Estimates for ideal, clean interfaces

orthorhombic SiS2(010) deposited on cubic PbTiO3(100) by estimated r2SCAN+rVV10 -> work of separation W_sep 0.51 J/m2
tetragonal Hf3Si2(110) deposited on rhombohedral Al6Ge5(10-11) by estimated r2SCAN+rVV10 (remark: this method failed a lab check: work of separation) -> work of separation W_sep 3.77 J/m2
Pmn21 WTe2(001) on Pnma ThS2(001) by estimated r2SCAN+rVV10 (remark: this method failed a lab check: work of separation) -> work of separation W_sep 0.4 J/m2
tetragonal Nb5Ge3(110) deposited on ζ-Fe2N-type V2C(110) by estimated r2SCAN+rVV10 -> work of separation W_sep 4.77 J/m2
tetragonal NbRu(111) deposited on NaCl-type InTe(110) by estimated r2SCAN+rVV10 -> work of separation W_sep 2.65 J/m2
Fm-3m SrO(100) on Pnma GeS(100) by estimated r2SCAN+rVV10 -> work of separation W_sep 0.62 J/m2
Fm-3m SrF2(111) on I4/m Ga2Te5(100) by estimated r2SCAN+rVV10 -> work of separation W_sep 0.21 J/m2
rhombohedral Sb(0001) deposited on A-Nd2O3(0001) by estimated r2SCAN+rVV10 (remark: this method failed a lab check: work of separation) -> work of separation W_sep 0.34 J/m2
orthorhombic PtSi(011) deposited on cubic ZrRu(100) by estimated r2SCAN+rVV10 -> work of separation W_sep 4.04 J/m2
cubic SrPd2(111) deposited on cubic ZrC(100) by estimated r2SCAN+rVV10 -> work of separation W_sep 1.89 J/m2
P-31m Ta2N(0001) on R-3m RbPrSe2(0001) by estimated r2SCAN+rVV10 (remark: this method failed a lab check: work of separation) -> work of separation W_sep 0.73 J/m2
hexagonal CrSb(0001) deposited on rhombohedral AgScO2(0001) by estimated r2SCAN+rVV10 (remark: this method failed a lab check: work of separation) -> work of separation W_sep 2.52 J/m2
β-DyH2(111) deposited on rhombohedral YI3(0001) by estimated r2SCAN+rVV10 (remark: this method failed a lab check: work of separation) -> work of separation W_sep 0.31 J/m2
R-3 Mo3Te4(01-12) on Pbcn V2C(110) by estimated r2SCAN+rVV10 -> work of separation W_sep 3.02 J/m2
D03 Fe3Si(110) deposited on orthorhombic WTe2(001) by estimated r2SCAN+rVV10 -> work of separation W_sep 1.05 J/m2
Fd-3m LaRh2(100) on R-3c LaAlO3(01-12) by estimated r2SCAN+rVV10 (remark: this method failed a lab check: work of separation) -> work of separation W_sep 3.07 J/m2
P63/mmc Mg(0001) on Cmcm YSi(010) by estimated r2SCAN+rVV10 -> work of separation W_sep 1.32 J/m2
Pb(111)/CaO(001) stack by estimated r2SCAN+rVV10 (remark: this method failed a lab check: a work of adhesion's change between two substrates) -> work of separation W_sep 0.48 J/m2
Pm-3m CsPbCl3(100) on Pa-3 RuS2(100) by estimated r2SCAN+rVV10 -> work of separation W_sep 0.58 J/m2
B1 ThSe(100) deposited on monoclinic Ir4Si5(001) by estimated r2SCAN+rVV10 -> work of separation W_sep 2.13 J/m2
P63/mmc Dy(10-10) on P4/nmm BiOBr(001) by estimated r2SCAN+rVV10 (remark: this method failed a lab check: work of separation) -> work of separation W_sep 1.21 J/m2
cubic ScSb(100) deposited on hexagonal WC(11-20) by estimated r2SCAN+rVV10 -> work of separation W_sep 2.24 J/m2
CuZn(110)/PtSi(111) stack by estimated r2SCAN+rVV10 (remark: this method has passed no lab check, and failed one on pairs that react) -> work of separation W_sep 2.47 J/m2
rhombohedral As(0001) deposited on tetragonal TiAl(001) by estimated r2SCAN+rVV10 -> work of separation W_sep 2.89 J/m2